Machine-learning estimates, not calculations

We ran ML-estimated r2SCAN+rVV10 on the Pt (001)/ruthenium diboride-structured RuB2 (110) interface (remark: this method has passed no lab check, and failed one on pairs that react) and found that its work of separation is 4.7 J m-2.

When Pd(001) on Si-ended Ti3SiC2(0001) (312 MAX structure) is calculated with ML-estimated r2SCAN+rVV10 (remark: this method has passed no lab check, and failed one on pairs that react), the work of separation is 5.12 J m-2.

We ran ML-estimated r2SCAN+rVV10 on a Ti2AlC (0001)/Ti8C5 (0001) stack and found that its work of separation is 5.53 J m-2.

When a HfSe3 (001)/HoAuSn (110) stack is calculated with ML-estimated r2SCAN+rVV10, the work of separation is 1.34 J m-2.